Machine-learning estimates, not calculations

According to estimated r2SCAN+rVV10, the NiSb(10-10) (P6<sub>3</sub>/mmc)/CuGaS<sub>2</sub>(101) (I-42d) interface (remark: this method failed a lab check: work of separation) has a work of interfacial separation of 0.65 J m⁻².

According to estimated r2SCAN+rVV10, the TiAlN<sub>2</sub>(001) (P4/mmm) [rock salt (100)]/CuAlO<sub>2</sub>(01-12) (R-3m) interface (remark: this method failed a lab check: work of separation) has a work of interfacial separation of 2.45 J m⁻².

According to estimated r2SCAN+rVV10, the Co(10-10) (P6<sub>3</sub>/mmc)/AgBr(111) (Fm-3m) interface (remark: this method failed a lab check: work of separation) has a work of interfacial separation of 1.26 J m⁻².

According to estimated r2SCAN+rVV10, the Ta<sub>2</sub>C(0001) (P-3m1)/BaAl<sub>2</sub>O<sub>4</sub>(0001) (P6<sub>3</sub>22) interface (remark: this method failed a lab check: work of separation) has a work of interfacial separation of 2.74 J m⁻².

At the estimated r2SCAN+rVV10 level, the Sr<sub>2</sub>SnS<sub>4</sub>(100) (Ama2)/ZrO<sub>2</sub>(110) (Fm-3m) interface shows a work of interfacial separation of 0.83 J m⁻².

According to estimated r2SCAN+rVV10, I4/mmm SrGa4(112) on F-43m CuI(110) (remark: this method failed a lab check: work of separation) has a work of interfacial separation of 0.77 J m⁻².

At the estimated r2SCAN+rVV10 level, the LiNbO<sub>2</sub>(0001) (P6<sub>3</sub>/mmc)/CaTe(100) (Fm-3m) interface shows a work of interfacial separation of 0.49 J m⁻².

At the estimated r2SCAN+rVV10 level, the ZrOS(100) (P2<sub>1</sub>3)/AlInAs<sub>2</sub>(001) (P-4m2) [zincblende (100)] interface shows a work of interfacial separation of 1.67 J m⁻².

According to estimated r2SCAN+rVV10, P63mc AlN(0001)A on 6H SiC(0001)A has a work of interfacial separation of 4.97 J m⁻².

At the estimated r2SCAN+rVV10 level, Pm-3n Nb3Sn(111) on Pm-3n Nb3Au(111) shows a work of interfacial separation of 4.49 J m⁻².

At the estimated r2SCAN+rVV10 level, the CoGe(001) (C2/m)/CuAu<sub>3</sub>(100) (Pm-3m) interface shows a work of interfacial separation of 2.92 J m⁻².

At the estimated r2SCAN+rVV10 level, the Ni<sub>3</sub>Ge(100) (Pm-3m)/CaTiO<sub>3</sub>(010) (Pnma) interface (remark: this method failed a lab check: work of separation) shows a work of interfacial separation of 2.27 J m⁻².

At the estimated r2SCAN+rVV10 level, the As<sub>2</sub>S<sub>3</sub>(010) (P2<sub>1</sub>/c)/AlTaO<sub>4</sub>(001) (Pbcn) interface shows a work of interfacial separation of 0.39 J m⁻².

At the estimated r2SCAN+rVV10 level, Pmmn RuB2(100) on Pmmn CrSBr(001) (remark: this method failed a lab check: work of separation) shows a work of interfacial separation of 0.44 J m⁻².

According to estimated r2SCAN+rVV10, the NdCd(100) (Pm-3m)/TbZn(110) (Pm-3m) interface has a work of interfacial separation of 2.25 J m⁻².

According to estimated r2SCAN+rVV10, the YSi<sub>2</sub>(10-11) (P6/mmm)/Fe(110) (Im-3m) interface has a work of interfacial separation of 3.41 J m⁻².